a CoF$_2$(100) (P4$_2$/mnm)/InSe(0001) (P6$_3$/mmc) junction was studied in ML-r2SCAN+rVV10 (remark: this method failed a lab check), where its work of separation W$_{sep}$ equals 0.24 J/m².
an YGe(111) (Cmcm)/Ti(0001) (P6$_3$/mmc) junction was studied in ML-r2SCAN+rVV10 (remark: this method failed a lab check), where its work of separation W$_{sep}$ equals 3.03 J/m².
a PbZr$_{0.25}$Sn$_{0.75}$O$_3$/La$_{0.5}$Y$_{0.5}$Al$_{0.25}$Sc$_{0.75}$O$_3$ heterostructure (substrate: SrTiO$_3$(001)) was studied in an ML model of a dielectric-dependent hybrid + spin-orbit coupling (remark: this method failed a lab check), where its valence-band offset (PbZr$_{0.25}$Sn$_{0.75}$O$_3$ minus La$_{0.5}$Y$_{0.5}$Al$_{0.25}$Sc$_{0.75}$O$_3$) equals 0.64 eV.
Within ML-r2SCAN, Er$_5$P$_4$Se [I4/m] is found to have a B$_0$ of 95 GPa.
Within ML-r2SCAN with HSE06's shift, amorphous Al$_{0.66}$La$_{0.18}$Nb$_{0.16}$O$_{1.66}$ (remark: a learned potential made the glass; this method failed a lab check) is found to have an estimated Tauc gap of 4.67 eV.
Within ML-r2SCAN+rVV10, a (10$\bar{1}$0) slab of SrSF$_8$ [R3] is found to have a surface energy per unit area of 0.18 J/m².
The (100) surface of Zr5MnSb2 [I4/mcm] was studied in ML-RPBE, where its DFT-RPBE adsorption energy E$_{ads}$ of N equals -2.09 eV.
amorphous Co$_{0.69}$P$_{0.19}$Ti$_{0.12}$ was studied in ML-r2SCAN (remark: a learned potential made the glass), where its formation energy per atom equals -0.25 eV atom⁻¹.
Within ML-r2SCAN, the In$_3$Ni/a-SiO$_2$ interface (remark: a learned potential made the glass; this method failed a lab check) is found to have an effective work function (EWF) of 4.08 eV.
Ta$_8$AlGa$_{14}$Bi$_7$Pt [R3] was studied in ML-r2SCAN, where its intraband plasma frequency equals 2.13 eV.
The (110) surface of Ag2SiP2 [I-42d] was studied in ML-r2SCAN, where its E$_{vac}$ − E$_{VBM}$ equals 5.36 eV.
Within ML-r2SCAN, YAl(BO$_3$)$_2$ [P2$_1$/c] (remark: without LO-TO splitting) is found to have a highest Γ-point phonon frequency of 1313 cm^-1.
Within ML-r2SCAN, a (010) slab of VRuSi [Ima2] is found to have a surface energy per unit area of 2.51 J/m².
amorphous Zr82Si18 oxynitride with 50% N was studied in ML-r2SCAN with HSE06's shift (remark: a learned potential made the glass; this method failed a lab check), where its estimated Tauc gap equals 3.18 eV.
Within ML-r2SCAN, amorphous Ca$_{0.75}$Bi$_{0.15}$Co$_{0.1}$ (remark: a learned potential made the glass) is found to have a density (d) of 2.75 g/cm³.
Within ML-r2SCAN, AlTaO$_4$ (aluminum orthotantalate) [C2/m] is found to have an α$_V$/3 at 300 K of 2.9 ×10⁻⁶ K⁻¹.
ZrU2Mn2Si4C [C2/m] was studied in ML-r2SCAN, where its ΔH$_f$ equals -0.56 eV atom⁻¹.
the TlBr(100) (Pm$\bar{3}$m)/NaYS$_2$(10$\bar{1}$4) (R$\bar{3}$m) heterointerface was studied in ML-r2SCAN+rVV10 with HSE06 band edges, where its valence-band offset (TlBr minus NaYS$_2$) equals 0.41 eV.
Within ML-r2SCAN, quasi-harmonic to first order, Ac$_2$P$_3$N$_7$ [Cmmm] is found to have a mean linear thermal expansion coefficient at 300 K from r2SCAN of 5.4 ×10⁻⁶ K⁻¹.
Ti$_2$Ir$_2$GaSb [I$\bar{4}$2d] was studied in ML-r2SCAN, where its ε$_∞$ equals 18.4.
Within ML-r2SCAN, Zr2Cr3Si4 [Cmce] is found to have an intraband plasma frequency of 1.75 eV.
Within ML-r2SCAN, LiZn2MnSe4 [I-42m] (remark: without LO-TO splitting) is found to have a highest Γ-point phonon frequency of 314 cm^-1.
amorphous Sr$_{0.53}$Fe$_{0.47}$ (mass density 1.691 g cm⁻³) was studied in ML-r2SCAN (remark: a learned potential made the glass), where its static dielectric constant equals 13.0.
The (105) surface of Ni5Ga2Sb [I4/mmm] was studied in ML-r2SCAN, where its work function equals 4.67 eV.